Machine-learning estimates, not calculations

[ML-predicted r2SCAN+rVV10] Fm-3m Th(100) on Cmcm YGe(111): work of separation = 2.04 J/m²
[ML-predicted r2SCAN+rVV10] zinc(0001) on top of zirconia(210) (polar orthorhombic hafnia type) (remark: this method failed a lab check: a work of adhesion's change between two substrates): work of separation = 0.84 J/m²
[ML-predicted r2SCAN+rVV10] F-43m GaP(110) on Fd-3m ZnAl2O4(110): work of separation = 1.24 J/m²
[ML-predicted r2SCAN+rVV10] chromium monoboride (111) (Cmcm) grown on potassium bromide (100) (Fm3̄m) (remark: this method failed a lab check: work of separation): work of separation = 0.44 J/m²
[ML-predicted r2SCAN+rVV10] Nb₃Si₂(110) (P4/mbm) grown on silver metasilicate (001) (P2₁2₁2₁) (remark: this method failed a lab check: work of separation): work of separation = 3.3 J/m²
[ML-predicted r2SCAN+rVV10] titanium aluminide (101) (P4/mmm) grown on scandium monosulfide (100) (Fm3̄m): work of separation = 1.59 J/m²
[ML-predicted r2SCAN+rVV10] LiZn(100) (Fd3̄m) grown on InGaP₂(100) (P4̄m2) [zincblende (110)] (remark: this method failed a lab check: work of separation): work of separation = 1.39 J/m²
[ML-predicted r2SCAN+rVV10] barium hydride chloride (101) (P4/nmm) grown on cadmium selenide (100) (F4̄3m): work of separation = 0.63 J/m²
[ML-predicted r2SCAN+rVV10] Pm-3m TmIn3(110) on P63/mmc Zr2N2S(0001) (remark: this method failed a lab check: work of separation): work of separation = 1.41 J/m²
[ML-predicted r2SCAN+rVV10] Zr₃Al₃C₅(0001) (P6₃/mmc) grown on molybdenum mononitride (112̄0) (P6₃mc): work of separation = 3.41 J/m²
[ML-predicted r2SCAN+rVV10] Hf₂Te(100) (C2/m) grown on Nb₅Ge₃(110) (I4/mcm): work of separation = 2.57 J/m²
[ML-predicted r2SCAN+rVV10] iridium oxide (100) (P4₂/mnm) grown on osmium diantimonide (010) (Pnnm) (remark: this method failed a lab check: work of separation): work of separation = 2.24 J/m²
[ML-predicted r2SCAN+rVV10] hafnium(0001) (P6₃/mmc) grown on platinum manganese (101) (P4/mmm): work of separation = 4.27 J/m²
[ML-predicted r2SCAN+rVV10] LaRu₂(100) (Fd3̄m) grown on magnesium(101̄0) (P6₃/mmc): work of separation = 2.52 J/m²
[ML-predicted r2SCAN+rVV10] P6/mmm TaB2(10-11) on Fm-3m ErSb(100): work of separation = 1.73 J/m²
[ML-predicted r2SCAN+rVV10] P63/mmc Pm(0001) on I-42d CuInS2(101) (remark: this method failed a lab check: work of separation): work of separation = 2.7 J/m²
[ML-predicted r2SCAN+rVV10] tantalum nitride (101̄0) (P6̄m2) grown on Sr₃BiN(110) (Pm3̄m) (remark: this method failed a lab check: work of separation): work of separation = 1.06 J/m²
[ML-predicted r2SCAN+rVV10] yttrium dihydride (111) (Fm3̄m) grown on Sr₃GaN₃(0001) (P6₃/m) (remark: this method failed a lab check: work of separation): work of separation = 1.29 J/m²
[ML-predicted r2SCAN+rVV10] P42/mnm TiO2(100) on Pm-3m CsAu(100): work of separation = 0.48 J/m²
[ML-predicted r2SCAN+rVV10] yttrium chromite (001) (Pnma) grown on aluminum antimonide (110) (F4̄3m): work of separation = 1.26 J/m²
[ML-predicted r2SCAN+rVV10] I41md NbP(103) on P-6m2 MoC(10-10): work of separation = 3.04 J/m²
[ML-predicted r2SCAN+rVV10] dimolybdenum carbide (010) (Pbcn) grown on rubidium iodide (110) (Fm3̄m) (remark: this method failed a lab check: work of separation): work of separation = 0.82 J/m²
[ML-predicted r2SCAN+rVV10] nickel monoaluminide (110) (Pm3̄m) grown on strontium pyroniobate (010) (Cmc2₁) (remark: this method failed a lab check: work of separation): work of separation = 1.16 J/m²
[ML-predicted r2SCAN+rVV10] Pm-3m YZn(100) on Fm-3m Co2FeAl(100): work of separation = 3.61 J/m²